Estimates from a network trained on simulations for known or invented materials (not simulated directly)

compound & symmetry & functional & m$_{e}$* along c [m₀] \\
\hline
GaNdO$_{4}$Sr & P2$_{1}$2$_{1}$2$_{1}$, #19 & ML-r²SCAN & 0.6 \\
Br$_{4}$Li$_{2}$Sr & I$\bar{4}$2d, #122 & ML-r2SCAN+rVV10 & 0.4 \\
Ba$_{2}$F$_{9}$Rb$_{3}$Tl & Cmm2, #35 & ML-r²SCAN & 3 \\
LaS$_{3}$Sb & Cmcm, #63 & ML-r²SCAN & 0.6 \\
BiMoO$_{4}$ & Cmmm, #65 & ML-r2SCAN+U & 0.5 \\
Y2Po3 & R-3c & ML-r2SCAN+rVV10 & 1.1 \\
As$_{4}$BiLa$_{3}$O$_{16}$ & P1, #1 & ML-r²SCAN & 3 \\
Al$_{2}$Ca$_{2}$Sn$_{2}$Te$_{7}$ & Pc, #7 & ML-r2SCAN+rVV10 & 0.6 \\
F$_{5}$Ga$_{2}$MgNaO & I4mm, #107 & ML-r2SCAN+U & 0.9 \\
BrH$_{5}$IN & Imm2, #44 & ML-r²SCAN & 0.5 \\
O$_{6}$PaRbW & Imma, #74 & ML-r²SCAN & 1.3 \\
Ba$_{2}$CaO$_{12}$Sb$_{2}$Si$_{6}$ & P$\bar{3}$, #147 & ML-r²SCAN & 1.5 \\
BBe$_{2}$F$_{2}$FrO$_{3}$ & R$\bar{3}$c, #167 & ML-r²SCAN & 0.4 \\
C5H4ClNO & Fdd2 & ML-r2SCAN+rVV10 & 5 \\
ordered CdTe$_{0.75}$S$_{0.25}$ & P$\bar{3}$1m, #162 & ML-r2SCAN+rVV10 & 0.15 \\
AgLiO$_{8}$Tc$_{2}$ & P$\bar{3}$m1, #164 & ML-r²SCAN & 9 \\
AgF$_{11}$Nb$_{2}$ & I4/mcm, #140 & ML-r²SCAN & 16 \\
AsGa$_{4}$K$_{8}$Na$_{4}$Sb$_{7}$ & Ibam, #72 & ML-r2SCAN+rVV10 & 0.7 \\
Mn3Mg2AsO6 & R-3c & ML-r²SCAN & 0.7 \\
BaLiS$_{3}$Tm & Cmcm, #63 & ML-r2SCAN+rVV10 & 0.7 \\
Ca10HfBi3As2P3 & Cm & ML-r2SCAN+rVV10 & 0.8 \\
ZnSc2S4 & Pnma & ML-r²SCAN & 1.4 \\
Ag$_{3}$Cs$_{3}$F$_{6}$O$_{6}$W$_{2}$ & R$\bar{3}$, #148 & ML-r²SCAN & 6 \\
BiScSe$_{3}$ & P1, #1 & ML-r2SCAN+rVV10 & 0.8 \\